an ML model of a learned potential gives amorphous Si₀.₅₁Ta₀.₂₅La₀.₂Al₀.₀₄O₂.₀₀₅ a mass per unit volume of 4.47 g/cc.
ML-r2SCAN gives NbTe2 on AlGaN2(10-10) a specific interfacial energy of 1.81 J/m2.
ML-r2SCAN predicts that intermetallic SrCu₂V₃ (No. 63) has a predicted VBM–CBM gap of 0.00 eV.
ML-GW (G₀W₀@r2SCAN) gives NaGdTe2 (R-3m) a predicted VBM–CBM gap of 2.43 eV.
ML-r2SCAN predicts that intermetallic Sn₃V₅ (No. 65) has a predicted VBM–CBM gap of 0.00 eV.
ML-r2SCAN predicts that the (11-20) face of hafnium molybdenum carbide Hf₃Mo₄C₇ (No. 187) has a surface energy γ of 3.07 J/m2.
ML-r2SCAN+rVV10 predicts that amorphous Sb36In8Te56 (remark: a learned potential made the glass) has a Young's modulus (Y) of 21.8 GPa.
ML-r2SCAN with hybrid band edges predicts that the Ge–a-Hf₀.₇Al₀.₃O₁.₈₅ interface (remark: a learned potential made the glass; this method failed a lab check) has a conduction band discontinuity (Hf₀.₇Al₀.₃O₁.₈₅ minus Ge) of 2.83 eV.
ML-r2SCAN predicts that the strontium yttrium fluoride Sr₂YF₇ (No. 14) (remark: without LO-TO splitting) has a top zone-centre optical mode of 443 1/cm.
an ML model of a dielectric-dependent hybrid + spin-orbit coupling predicts that the junction between β-(Al₀.₆₂₅Ga₀.₃₇₅)₂O₃ and β-(In₀.₁₂₅Ga₀.₈₇₅)₂O₃ on β-In₀.₂₅Ga₁.₇₅O₃(010) (remark: this method failed a lab check) has a VBM of β-Al₁.₂₅Ga₀.₇₅O₃ relative to β-In₀.₂₅Ga₁.₇₅O₃ of -0.01 eV.
ML-r2SCAN+rVV10 predicts that single-layer SnSe/TiS₂ has a rigid work of separation of 0.41 J/m2.
ML-r2SCAN gives K₂Zn(NO₃)₂Cl₂ (No. 141) (remark: without LO-TO splitting) a top zone-centre optical mode of 1530 1/cm.
ML-HSE06 gives intermetallic RbCs₃Mg₂Sn₂ (No. 6) a predicted VBM–CBM gap of 0.51 eV.
ML-r2SCAN+rVV10 with HSE06 band edges gives a film of Cu (111) on Mg-ended KMgF₃ (001) an n-SBH of 4.87 eV.
ML-r2SCAN+rVV10 gives the lanthanum magnesium telluride LaMgTe₂ (No. 38) an E_f of -1.40 eV atom⁻¹.
ML-r2SCAN gives the yttrium scandium zirconium oxide YScZrO₅ (No. 157) a predicted VBM–CBM gap of 4.19 eV.
ML-r2SCAN+rVV10 gives the (331) surface of YIn (Fm-3m) a work function φ of 3.57 eV.
ML-r2SCAN+rVV10 with HSE06 band edges predicts that I41/amd TaBO4(110) on F-43m ZnTe(100) has a VBM of TaBO₄ relative to ZnTe of -4.50 eV.
ML-r2SCAN gives the lutetium zinc oxide Lu₂Zn₂O₅ (No. 84) an effective mass of holes of 2.17 m0.
ML-r2SCAN+rVV10 gives the cubic LiBr (100)/cubic Li₂S (111) interface (remark: this method failed a lab check) a separation work of 0.33 J/m2.
ML-r2SCAN predicts that Ag at infinite dilution in Pt (No. 225) has a dissolution energy from the elemental solute of 0.06 eV.
ML-HSE06 + spin-orbit coupling predicts that InAs/Al0.9375Ga0.0625As0.375P0.625 on GaAs0.125P0.875(001) (remark: this method failed a lab check) has a VBM of InAs relative to Al₀.₉₃₇₅Ga₀.₀₆₂₅As₀.₃₇₅P₀.₆₂₅ of 1.25 eV.
ML-r2SCAN+rVV10 predicts that the lanthanum aluminum oxide La₂Al₄O₉ (No. 55) has an E_f of -3.50 eV atom⁻¹.
ML-HSE06 predicts that the Li_Nb defect in Li₈SbNb₇O₂₄ (No. 146) (remark: further charges may be stable) has a (+/0) level relative to the valence band maximum of 1.74 eV.
ML-r2SCAN gives amorphous As₂₆Ge₃₁Se₄₃ (remark: a learned potential made the glass) a total dielectric constant (electronic + ionic) of 13.5.
ML-r2SCAN gives CaTi₄(AsO₄)₆ (No. 148) (remark: without LO-TO splitting) a top zone-centre optical mode of 1022 1/cm.
ML-r2SCAN+rVV10 gives the (001) surface of Pd4Au (Immm) a surface energy γ of 1.92 J/m2.
ML-r2SCAN predicts that amorphous Si44Al37Co19 oxide (remark: a learned potential made the glass) has a total dielectric constant (electronic + ionic) of 6.27.
ML-HSE06 gives La3AlTe2 (Immm) a predicted VBM–CBM gap of 0.00 eV.
ML-r2SCAN, quasi-harmonic to first order gives the barium rhodium zinc nitride Ba₂RhZnN (No. 4) an average linear CTE at 300 K (r2SCAN) of 13.0 ×10⁻⁶ K⁻¹.
an ML model of a dielectric-dependent hybrid + spin-orbit coupling predicts that the junction between LaAlO₃ and PbTiO₃ on K₀.₅Ag₀.₅TaO₃(001) (remark: this method failed a lab check) has a CBM of PbTiO₃ relative to LaAlO₃ of -1.83 eV.
ML-r2SCAN predicts that the cobalt nickel antimonide CoNiSb (No. 216) (remark: without LO-TO splitting) has a top zone-centre optical mode of 227 1/cm.